Estimated by a model fitted to DFT

Compound; Method; Remark; Result
Pnnm CuSe2(001) on I41/amd ScVO4(100); ML-r²SCAN+rVV10; this method failed a lab check: work of separation; work of separation (WoS) 0.62 J/m2
P6/mmm TaB2(10-11) on I41md TaP(001); ML-r²SCAN+rVV10; -; work of separation (WoS) 4.38 J/m2
film of LuS(100) on Cu3Sn(001); ML-r²SCAN+rVV10; -; work of separation (WoS) 1.51 J/m2
Ce(001) on top of Mo2N(101); ML-r²SCAN+rVV10; this method has passed no lab check, and failed one on pairs that react; interfacial cleavage energy 3.84 J/m2
film of Pt3Ge2(100) on TbZn(110); ML-r²SCAN+rVV10; -; work of separation (WoS) 3.43 J/m2
film of TmN(100) on BAs(100); ML-r²SCAN+rVV10; -; work of separation (WoS) 2.51 J/m2
film of BaSnO3(110) on Gd3BiO3(100); ML-r²SCAN+rVV10; -; work of separation (WoS) 2.07 J/m2
Al(111) on top of PtCoO2(11−20); ML-r²SCAN+rVV10; this method has passed no lab check, and failed one on pairs that react; interfacial cleavage energy 3.31 J/m2
film of V3B2(100) on LaYO3(001); ML-r²SCAN+rVV10; this method failed a lab check: work of separation; work of separation (WoS) 2.12 J/m2
film of Sc3InN(110) on NbSe2(0001); ML-r²SCAN+rVV10; -; work of separation (WoS) 2.37 J/m2
I4/mmm WSi2(001) on I-42m Cu2CdSnTe4(001); ML-r²SCAN+rVV10; this method failed a lab check: work of separation; work of separation (WoS) 1.23 J/m2
film of YGe3(010) on Cr3C2(100); ML-r²SCAN+rVV10; -; work of separation (WoS) 3.83 J/m2
P6/mmm MgB2(10-11) on Pm-3m KMgH3(110); ML-r²SCAN+rVV10; this method failed a lab check: work of separation; work of separation (WoS) 1.42 J/m2
P42/ncm AuBr(001) on Pm-3m PbTiO3(100); ML-r²SCAN+rVV10; -; work of separation (WoS) 0.34 J/m2
P-4m2 CdZnTe2(100) [zincblende (110)] on Cc Ga2Se3(010); ML-r²SCAN+rVV10; -; work of separation (WoS) 0.31 J/m2
P6/mmm ThNi2(10-11) on Pnma Ir2Si(001); ML-r²SCAN+rVV10; -; work of separation (WoS) 4.17 J/m2